tetragonal ordered GaSb₀.₅As₀.₅ (P4̄m2, no. 115)
functional: ML-HSE06, on the structure from r²SCAN+rVV10
electronic contribution to the relative permittivity at the HSE06 level: 12.8

tetragonal SrCa₂LaCo (P4/mmm, no. 123), (100) face
functional: ML-DFT-r2SCAN
surface energy per unit area: 0.56 J/m²

trigonal TiMoF₈ (P3̄, no. 147)
functional: ML-DFT-HSE06
estimated band gap: 2.24 eV

triclinic C₁₂H₁₇NOZn (P1̄, no. 2)
functional: ML-r²SCAN+rVV10
electron effective mass m*: 6.1 mₑ

SrZr0.25Hf0.75O3/Sr0.5Ca0.5ZrO3 on PrScO3(001)
functional: an ML model of a dielectric-dependent hybrid with spin–orbit coupling
remark: this method failed a lab check
valence band offset ΔE_v (positive if lower in Sr₀.₅Ca₀.₅ZrO₃): 0.01 eV

Fm-3m KBr(100) on Fm-3m Na2O(110)
functional: ML-r²SCAN+rVV10 with HSE06 band edges
valence band offset ΔE_v (positive if lower in Na₂O): -2.02 eV

tetragonal ZrZnGe₂ (P4/nmm, no. 129), (100) face
functional: ML-DFT-r2SCAN
electron work function: 4.40 eV

trigonal ordered In₀.₅Al₀.₅WO₄ (P3̄m1, no. 164), vacancy-mediated In self-diffusion, ion charge: 3, path: the easiest
functional: ML-HSE06 on a learned potential's paths
diffusion barrier: 0.98 eV

Hg0.6875Zn0.1875Cd0.125Te/Hg0.375Cd0.625Te on CdTe(001)
functional: ML-HSE06 with spin–orbit coupling
remark: this method failed a lab check
conduction band offset ΔE_c (positive if lower in Hg₀.₆₈₇₅Zn₀.₁₈₇₅Cd₀.₁₂₅Te): 0.29 eV

film of LaSe on Si(111), with interfacial Pt
functional: ML-DFT-r2SCAN
γ_int: 0.09 J/m²

ZnF2 (Fm-3m), neutral Zn vacancy, Zn-rich
functional: ML-DFT-r2SCAN
defect formation enthalpy ΔH_f: 9.35 eV

Ta3Al2N (P4132), (111) surface
functional: ML-DFT-PBEsol
electron work function: 4.15 eV